Estimates from a network trained on simulations for materials that may not exist (not simulated directly).

Task: estimate the ML-r2SCAN+U and HSE06 result for Mg3Mo7O24 (space group R3, no. 146).
Answer: total (electronic + ionic) dielectric constant 6.51

Q: What does ML-r2SCAN+rVV10 give for Lu3TeS2 (space group P-3m1, no. 164)?
A: The shear modulus is 43.8 GPa.

Task: estimate the ML-r2SCAN+rVV10 result for amorphous Mo46La37Si10Ba7 oxide (remark: a learned potential made the glass).
Answer: elastic modulus 55 GPa

Task: estimate the ML-r²SCAN result for Y3Cu4As4O2(107) surface (space group I4/mmm, no. 139).
Answer: hydrogen adsorption energy calculated with the r²SCAN functional -0.44 eV

Task: estimate the ML-r²SCAN result for amorphous Mg66Si31B3 oxide (remark: a learned potential made the glass).
Answer: static relative permittivity ε_r 8.2

Task: estimate the ML-DD-RSH-CAM result for a native Ca interstitial in Ca7BeGa2P8 (space group Cmc2_1, no. 36) (remark: further charges may be stable).
Answer: (1+/0) level relative to the valence band maximum 1.15 eV

Task: estimate the ML-r2SCAN with HSE06 band edges result for c-BN(001) contacted by CuS (remark: this method failed a lab check).
Answer: φ_Bn 3.61 eV

Task: estimate the ML-r2SCAN with HSE06 band edges result for K vacancy in Ca4KAuO6 (space group Cmcm) (remark: further charges may be stable).
Answer: (0/1-) level relative to the valence band maximum 0.64 eV

Task: estimate the ML-HSE06 on a learned potential's paths result for diffusion of interstitial Zn in Be4ZnGaTe5S (space group Cc, no. 9) (ion charge: 2, path: the easiest).
Answer: E_m 0.40 eV

Q: What does ML-r²SCAN give for YTi16Fe3Ru12 (space group Pmmm, no. 47)?
A: The ρ(300 K) is 14.7 micro-ohm cm.

Q: What does ML-r²SCAN give for OsIr3 (space group I4/mmm, no. 139)?
A: The α_V/3 at 300 K is 6.2 ppm/°C.

Task: estimate the ML-r2SCAN+rVV10 result for a-BaSiAlOx (Ba:Si:Al = 57:35:8) (remark: a learned potential made the glass).
Answer: dens. 4.55 g/cm³